Predictions of a model fitted to DFT (not simulated directly)

Ac3InO (space group Pm-3m); ML-PBEsol; ρ(300 K): 27 uOhm cm
triclinic Y$_{16}$O$_{33}$ (space group P1, triclinic); ML-r2SCAN; electronic part of the relative permittivity at the r²SCAN level: 3.8
Ca2Ti3V3B8O24 (space group C2); ML-r²SCAN and HSE06; static ε$_{r}$: 12
tetragonal Y$_{2}$(VO$_{4}$)(PO$_{4}$) (space group I$\bar{4}$m2, tetragonal); ML-r2SCAN; electronic part of the relative permittivity at the r²SCAN level: 3.5
trigonal MgBeSiC$_{2}$ (space group P3m1, trigonal); ML-HSE06; predicted band gap: 2.3 eV
cubic Ti$_{2}$FeRh (space group Fm$\bar{3}$m, cubic); ML-r2SCAN; plasma frequency ω$_{p}$: 4.3 eV
BiTi$_{8}$O$_{7}$(010)/Bi$_{2}$Se$_{3}$(0001) interface; ML-r²SCAN+rVV10 (remark: this method failed a lab check); W$_{sep}$: 0.8 J/m²
BAs(001) contacted by Be; ML-r2SCAN; interfacial energy γ: 1.7 J/m²
amorphous Ge$_{17}$Ga$_{14}$S$_{58}$Te$_{11}$; ML-r²SCAN+D3 (remark: a learned potential made the glass); predicted bandgap without tail states: 1.7 eV
orthorhombic YTa$_{2}$N$_{4}$ (space group Pnma, orthorhombic), neutral N vacancy (VN), N-rich chemical potentials; ML-r2SCAN; defect formation enthalpy ΔH$_{f}$: 3.1 eV
Sr2Pb2Ru2OF2 (space group I4/mmm), neutral Ru vacancy, Ru-rich; ML-r2SCAN; defect formation enthalpy ΔH$_{f}$: 0.1 eV
tetragonal LaOF (space group P4/nmm, tetragonal), substitutional Mg impurity at the La site (MgLa); ML-r²SCAN with HSE06 band edges (remark: further charges may be stable); acceptor ionization energy (0/-1): 1.3 eV
NaBi4Mg2O4F9 (space group Cmc21); an ML model of a calculation of effective masses (r²SCAN on HSE06's structure, without spin-orbit coupling); avg. m$_{h}$*: 7 m0
S impurity in W at T = 450 K; ML-r2SCAN; grain boundary segregation free energy: -2.9 eV
film of Ti$_{5}$Si$_{4}$(001) on CuInTe$_{2}$(001); ML-r²SCAN+rVV10 with HSE06 band edges (remark: this method failed a lab check); electron Schottky barrier: 0.5 eV
amorphous Si$_{0.62}$Mg$_{0.18}$Sc$_{0.15}$Al$_{0.05}$O$_{1.126}$N$_{0.396}$; ML-r2SCAN (remark: a learned potential made the glass); predicted band gap including tail states: 3.3 eV
Rb4HfO4 (space group P-1), temperature: 300; ML-r2SCAN; κ$_{L}$ (avg., isotopically pure, 300 K, r2SCAN-BTE): 0.8 W/(m K)
Ba10Y6Cd5O24 (space group P-1); ML-r2SCAN; electron effective mass m*: 0.5 m0
Al$_{0.0625}$Ga$_{0.9375}$P$_{0.6875}$Sb$_{0.3125}$–Al$_{0.3125}$Ga$_{0.6875}$As$_{0.75}$Sb$_{0.25}$ heterointerface grown on GaSb(001); ML-HSE06 + spin-orbit coupling (remark: this method failed a lab check); valence band lineup (first layer measured from the second layer): 0.1 eV
monoclinic Mn$_{2}$Au$_{8}$In (space group C2/m, monoclinic); ML-r2SCAN; plasma frequency ω$_{p}$: 5.0 eV
AuPb2 on Si(001); ML-r²SCAN with HSE06 band edges (remark: this method failed a lab check); electron Schottky barrier: 0.7 eV
monoclinic Ga$_{2}$AlAsTe$_{3}$ (space group Cm, monoclinic); ML-r²SCAN and r²SCAN+rVV10; ion-clamped dielectric constant: 10
MgCu4As2 (space group P42/mnm), (110) surface; ML-r2SCAN; E$_{surf}$: 0.8 J/m²
Mg(0001)/LaScO$_{3}$(100) (orthorhombic perovskite type); ML-r²SCAN+rVV10 with HSE06 band edges; electron Schottky barrier: 1.5 eV
monoclinic Pu$_{3}$Ga$_{3}$HfSe$_{8}$ (space group C2, monoclinic); ML-r²SCAN+rVV10 (remark: without LO-TO splitting); maximum zone-center phonon frequency (no LO-TO splitting): 207 cm-1
Pd3Tl3Bi4 (space group I-43d); ML-PBEsol; shear modulus G: 15 GPa
F-terminated diamond(001) contacted by YPt$_{3}$; ML-r2SCAN; interfacial energy γ: -2.6 J/m²
amorphous Hf$_{0.7}$Ti$_{0.3}$O$_{1.45}$N$_{0.36}$/Si; ML-r²SCAN with hybrid band edges (remark: a learned potential made the glass; this method failed a lab check); conduction band offset (barrier for electrons): 0.5 eV
Y3Ag3SnS8 (space group R-3m), Sr on Ag's site; ML-r²SCAN+rVV10 with HSE06 band edges (remark: further charges may be stable); acceptor ionization energy (0/-1): 1.4 eV
ML PtTe$_{2}$/Rh(111) interface; ML-r²SCAN+rVV10 with HSE06 band edges (remark: this method failed a lab check); electron Schottky barrier: 1.1 eV
Ni3Te19Pd6Au5 (space group C2/m); ML-r2SCAN; shear modulus G: 20 GPa
alpha-W, Al in dilute solid solution; ML-r2SCAN; ΔH$_{sol}$ (elemental solute reference): 0.0 eV